ML-r²SCAN predicts that La5Mg7In8 [Immm] has a reflectance (λ = 450 nm) of 59.3 %.
ML-r²SCAN predicts that Na2Ba3Si2GeO10 [C2/c] has a wavenumber of the most intense infrared band of 932 cm^-1.
ML-r2SCAN with HSE06 band edges predicts that Zr on La's site in La2(SeO3)3 [Pnma] (in the growth that favours it most) (remark: further charges may be stable) has a ΔEf(q = +1) with the Fermi energy at the VBM of -0.36 eV.
ML-r²SCAN gives CsYS2 [P3m1] a zero-point energy of 29.1 meV/atom.